Please note that all values here are machine-learned estimates of the indicated method's results, not actual calculations or measurements. Some random noise has been added.

ML-r²SCAN+rVV10 puts the relaxed work of separation (cost per unit area of detaching the film, with the impurity on the more favourable face) for Nb (110) in contact with ZrO₂ (100) (polar orthorhombic hafnia structure) across an interface containing O at a coverage of 1 ML (remark: this method failed a lab check: a work of adhesion's change between two substrates) at about 1.3 J/m2.
ML-r²SCAN+rVV10 puts the work of adhesion (energy per area to part the interface into relaxed surfaces, leaving the impurity where the energy is lower) for a layer of Bi (0001) on a substrate of MoSi₂ (101) (molybdenum disilicide structure) with S at 0.50 monolayer coverage sandwiched between them (remark: this method has passed no lab check, and failed one on pairs that react) at about 0.5 J/m2.
When a S–Sc defect pair (S$_{Ge}$–Sc$_{i}$) in zinc-blende Si$_{0.5}$Ge$_{0.5}$ (F$\bar{4}$3m, an ordered alloy) is treated with ML-HSE06, the binding energy (positive if they attract) (between neutral defects) is 2.1 eV.
Applied to the complex formed by a Li interstitial defect and Cd at the Ge position in zinc-blende Si₀.₅Ge₀.₅ (F-43m, #216, ordered alloy phase), ML-HSE06 gives the pairing energy (isolated defects minus complex) for neutral pair from neutral constituents as 1.72 eV.
In ML-r²SCAN+rVV10, the relaxed work of separation associated with Sb (0001) on Sr-terminated SrMoO₃ (001) (cubic perovskite structure) with 3.2e14 atoms/cm² of S trapped beneath the film (remark: this method has passed no lab check, and failed one on pairs that react) is 0.7 J/m2.
Applied to a vacancy of O next to Pd on Ti's site in rutile TiO2 (P42/mnm), ML-HSE06 gives the binding energy E_b (energy cost of separating the pair) for neutral defects as about 3.43 eV.
Based on ML-HSE06, the pair binding energy for neutral pair from neutral constituents (positive if bound) for the complex formed by a Cd atom occupying a Sr lattice site and a Br atom occupying an O lattice site in tetragonal SrTiO₃ (I4/mcm) is estimated at 1.41 eV.
Question: For a bismuth–nitrogen defect pair (Bi_Ge–N_i) in zinc-blende Si0.5Ge0.5 (alloy in an ordered configuration), what is the binding energy (positive = bound) for neutral pair from neutral constituents in ML-HSE06? Answer: 0.9 eV.
For a system consisting of the S-on-Si substitution placed at the CaSi-on-Si (110) interface (remark: an idealized interface), the ML-r2SCAN segregation energy (energy change on moving the dopant from inside the semiconductor to its most stable interface site) is -2.4 eV.
Turning to the W interstitial bound to the vacancy-centred Te2V cluster in diamond cubic Si (Fd-3m), the ML-HSE06 interstitial trapping energy (energy before capture minus energy after, neutral charge states throughout) amounts to 1.69 eV.
With ML-HSE06, the E_b (energy released on pairing) for neutral pair from neutral constituents for a pair made of an interstitial vanadium atom and antimony substituting for aluminum in zinc-blende aluminium arsenide is about 0.9 eV.
ML-r2SCAN puts the dopant segregation energy (positive if the dopant prefers the semiconductor interior to every interface site) for an extra Pd atom between lattice sites at the interface that Ge (001) forms with TaPd₃ (remark: an idealized interface) at -0.96 eV.
We consider the amorphous Al₂O₃/Si (001) heterointerface hosting one Bi atom in place of a host Si atom (remark: an idealized interface; a learned potential made the glass), for which the ML-r2SCAN segregation energy (negative when the best interface site is more stable than a site inside the semiconductor) is about -0.96 eV.
In the ML-r2SCAN description of NbN (001) (rock salt structure) coated with Pd (001), with 0.62 ML of C at the boundary (remark: not checked against measurements), the work of separation after relaxation is about 0.99 J/m2.
